README: all listed values are machine-learned estimates of what the stated method would give and should not be cited as calculations or measurements. Some random noise has been added.

The ML-estimated HSE06 functional places the neutral-state binding energy for the nearest-neighbour configuration of Ca substituting for Ge and substitutional Mg on the Ge site in SiGe, ordered as zinc blende (the real alloy is random) at 1.0 eV.
ML-estimated HSE06 puts the defect-pair binding energy (all species neutral, positive for attraction) for one Li atom in place of a host Ge atom and a single O interstitial on neighbouring sites in SiGe, ordered as zinc blende (the real alloy is random) at about 1.96 eV.
In the ML-estimated HSE06 description of a monovacancy next to a substitutional Hf atom in Si (Fd-3m) (remark: all defects neutral), the defect-defect binding energy is 2.8 eV.
Question: For Ni substituting for Ge and the Li_Ge substitutional defect side by side in germanium, what is the pair binding energy (energy of the isolated neutral defects minus that of the neutral pair) in ML-estimated HSE06? Answer: 1.0 eV.
At the ML-estimated HSE06 level, the capture energy (drop in energy on adding one neutral interstitial to the neutral cluster) for an interstitial Ta atom bound to a dopant-vacancy complex of composition MgV in germanium is 3.16 eV.
Question: For a pair of adjacent defects in germanium comprising C at a site normally held by Ge and Ti at a site normally held by Ge (remark: all defects neutral), what is the defect-pair binding energy in ML-estimated HSE06? Answer: about 1.54 eV.
Note on an extra Cl atom between lattice sites and an extra Ru atom between lattice sites side by side in silicon: neutral binding energy (referenced to the two isolated neutral defects, positive if pairing is favoured) with ML-estimated HSE06 is 0.3 eV.
Q: What is the ML-estimated HSE06 pair binding strength (energy by which the neutral pair lies below its separate neutral constituents) for one Mn atom in place of a host Ge atom in the first coordination shell of a monovacancy in Ge (Fd-3m)? A: 1.5 eV.
According to ML-estimated HSE06, the pair dissociation energy (energy needed to split the neutral pair into isolated neutral defects) for an interstitial F atom as a nearest neighbour of one Pd atom in place of a host Si atom in Si (Fd-3m) equals about 1.6 eV.
Note on one C atom in an interstitial position paired with an extra B atom between lattice sites at nearest-neighbour distance in germanium: neutral complex binding energy with ML-estimated HSE06 is about 3.47 eV.
We consider a vacancy decorated with one Bi and three Al on adjacent substitutional sites in silicon, for which the ML-estimated HSE06 total complex binding energy (summed formation energies of the neutral constituents minus that of the neutral cluster) is 5.4 eV.
The value we adopt for the ML-estimated HSE06 neutral binding energy (referenced to the two isolated neutral defects, positive if pairing is favoured) of one Ca atom in place of a host Ge atom as a nearest neighbour of the Zr interstitial in SiGe is about 2.6 eV.
Going by ML-estimated HSE06, the defect binding energy (pair and separate parts all uncharged, positive means bound) for the nearest-neighbour configuration of the Cu_Si substitutional defect and the Ru_Ge substitutional defect in SiGe, ordered as zinc blende (the real alloy is random) should be about 0.86 eV.
Going by ML-estimated HSE06, the binding energy (neutral pair relative to its separate neutral parts, positive if bound) for SiGe, ordered as zinc blende (the real alloy is random) containing the Al_i defect and a single Cr atom replacing Ge as nearest neighbours should be 2.0 eV.
